Surrogate-model predictions

ferroelectric orthorhombic HfO$_{2}$, nearest-neighbor Na$_{Hf}$–Lu$_{Hf}$ pair
functional: surrogate hybrid DFT (HSE06)
binding energy E$_{b}$ (positive means attraction) for (Lu$_{Hf}$-Na$_{Hf}$) (q = +1) formed from Lu$_{Hf}$ (q = 0) + Na$_{Hf}$ (q = +1): 0.69 eV

3C-SiC (space group F-43m, cubic), nearest-neighbor Te$_{Si}$–Be$_{C}$ pair
functional: ML-hybrid DFT (HSE06)
binding energy E$_{b}$ (positive means attraction) for (Be$_{C}$-Te$_{Si}$) (q = +2) formed from Be$_{C}$ (q = 0) + Te$_{Si}$ (q = +2): 1.49 eV